# Values estimated by a neural network for known or invented materials

ML-r²SCAN+rVV10 shifted to the HSE06 gap run on monoclinic Sr₆P₂NCl₃ (space group C2/m, #12) finished: zero-frequency electronic birefringence Δn(0) = 0.040
ML-r²SCAN shifted to the HSE06 gap run on monoclinic SrLaTe₂Br (space group P2₁, #4) finished: zero-frequency electronic birefringence Δn(0) = 0.096
ML-r²SCAN shifted to the HSE06 gap run on K2RaMo2O8 (space group R-3m) finished: zero-frequency electronic birefringence Δn(0) = 0.0153
ML-r²SCAN shifted to the HSE06 gap + SOC run on orthorhombic Bi₃AlS₆ (space group Cmc2₁, #36) finished: zero-frequency electronic birefringence Δn(0) = 0.090
ML-r²SCAN+U+rVV10 shifted to the HSE06 gap run on monoclinic HgMn₅Br₁₂ (space group C2/m, #12) finished: zero-frequency electronic birefringence Δn(0) = 0.059
ML-r²SCAN shifted to the HSE06 gap run on orthorhombic Ac₃Dy₃Nb₂O₁₄ (space group Cmc2₁, #36) finished: zero-frequency electronic birefringence Δn(0) = 0.029
ML-r²SCAN+U shifted to the HSE06 gap run on Ge4Ni5O10 (space group P-1) finished: zero-frequency electronic birefringence Δn(0) = 0.099
ML-r²SCAN+rVV10 shifted to the HSE06 gap run on orthorhombic HoLuSe₃ (space group Pnma, #62) finished: zero-frequency electronic birefringence Δn(0) = 0.074
ML-r²SCAN+U shifted to the HSE06 gap run on monoclinic potassium vanadium trifluoride (space group C2, #5) finished: zero-frequency electronic birefringence Δn(0) = 0.0089
ML-r²SCAN+rVV10 shifted to the HSE06 gap run on C9Cs6O8Pb2 (space group P21/c) finished: zero-frequency electronic birefringence Δn(0) = 0.033
ML-r²SCAN shifted to the HSE06 gap run on orthorhombic Sr₃VN₃ (space group Cmcm, #63) finished: zero-frequency electronic birefringence Δn(0) = 0.41
ML-r²SCAN+rVV10 shifted to the HSE06 gap run on orthorhombic BaCaMgP₂ (space group Cmc2₁, #36) finished: zero-frequency electronic birefringence Δn(0) = 0.045